{"formula": "C12H10CoN6O6", "sg": "P21/c", "case": "interstitial C", "xc": "ML-r2SCAN with HSE06 band edges", "remark": "further charges may be stable", "transition level above valence band (0/-1) [eV]": 2.35}
{"formula": "LaCd (111) surface", "sg": "Pm-3m", "xc": "ML-r2SCAN+rVV10", "surface energy [J/m2]": 1.08}
{"formula": "WCrRh2C2 (112) surface", "sg": "Pmn21", "xc": "ML-r2SCAN", "surface energy [J/m2]": 2.29}
{"formula": "CaSe (calcium monoselenide)", "sg": "P63mc", "case": "Se_i migration, path: the easiest", "xc": "ML-r2SCAN+rVV10 on a learned potential's paths", "migration barrier [eV]": 0.40}
{"formula": "silver (111) in contact with lead fluoride (110)", "xc": "ML-r2SCAN+rVV10 with HSE06 band edges", "electron barrier [eV]": 2.47}
{"formula": "C17H12BrNS", "sg": "P-1", "xc": "ML-r2SCAN+rVV10", "hole mass [m_e]": 7.5}
{"formula": "a-Si0.53Al0.36Y0.11O1.77", "xc": "ML-r2SCAN", "remark": "a learned potential made the glass", "formation energy [eV/atom]": -3.07}
{"formula": "single-layer WSi2N4 supported on dicalcium nitride", "xc": "ML-r2SCAN+rVV10 with HSE06 band edges", "remark": "this method failed a lab check", "electron barrier [eV]": 0.20}
{"formula": "glassy Si–Al–B–O (19.5 at.% Si, 14.1 at.% Al, 2.5 at.% B and 63.9 at.% O)", "xc": "ML-r2SCAN with HSE06's shift", "remark": "a learned potential made the glass; this method failed a lab check", "estimated Tauc gap [eV]": 6.55}
{"formula": "Cu10Bi2Sb3Te10", "sg": "Pnna", "xc": "ML-r2SCAN", "shear modulus [GPa]": 22.4}
{"formula": "nickel oxide (100) (Fm-3m)/lithium bromide (100) (Fm-3m) stack", "xc": "ML-r2SCAN+rVV10", "remark": "this method failed a lab check", "work of separation [J/m²]": 0.57}
{"formula": "Ti31In (110) surface", "sg": "Fm-3m", "xc": "ML-r2SCAN", "surface energy [J/m2]": 1.98}